Rough figures, taken from calculations and perturbed at random.

[approximate r²SCAN] The energy barrier for three-dimensional migration for diffusion of interstitial tantalum in GaP (F-43m, zinc-blende, +2 charge state, unpaired electrons: 3) (remark: If the spin changes on the way, to 1 unpaired electrons, the barrier in r2SCAN could be as low as 1.89 eV; If the spin changes on the way, to 1 unpaired electrons, the barrier in HSE06 could be as low as 2.06 eV) is 2.24 eV.
The approximate dielectric-dependent hybrid with spin–orbit coupling prediction for the valence band lineup (LaScO3 measured from KTaO3) of LaScO3/KTaO3 on LaScO3(001) is about 0.2 eV.
For a system consisting of substitutional Tl on Ge or Si sites at the Si0.75Ge0.25/Si(001) interface (1.69×10¹⁴ cm⁻²) (remark: the alloy is an ordered stand-in), the approximate HSE06 dopant segregation energy (interface minus Si bulk) is about -0.16 eV.
Approximate r2SCAN with HSE06 band edges | the LaPd5/Si(100) metal-semiconductor junction (remark: this method failed its lab check) | Schottky barrier to the valence band | 0.98 eV
Approximate HSE06 (Ansatz, on a learned potential's structure, coarse mesh) GB segregation energy E_seg per defect for the Cu Σ17(410) GB with O substituted for Cu at the loose site: -0.8 eV.
With the approximate r2SCAN+rVV10 with HSE06 band edges functional, the Schottky barrier to the conduction band for Im-3m W(110) on P212121 Ag2GeO3(011) (remark: this method failed a lab check: a barrier's change between two metals on one substrate) works out to 0.0 eV.
For reference, the approximate r2SCAN (VASP, relaxed) bulk-to-site segregation energy for substitutional Ga on Si site 3 (1 Ge and 3 Si neighbours) in plane 5 of the a-Ti0.50(Si,Ge)0.50/Si0.5Ge0.5 contact (wide sample 3) is -0.10 eV.
Next is As for Ge in the film (site 5, with 5 Ti, 1 Ge and 1 Si as neighbours) at a contact of amorphous Ti0.33(Si,Ge)0.67 on Si0.5Ge0.5, sample 2, where approximate r2SCAN (VASP, unrelaxed, k points: 2) puts the bulk-to-site segregation energy at -1.13 eV.
If approximate r²SCAN is used for Li in an interfacial interstitial site of the GaAs/Ge(110) heterostructure (1.46×10¹⁴ cm⁻²), the resulting interfacial segregation energy relative to bulk GaAs is -0.05 eV.
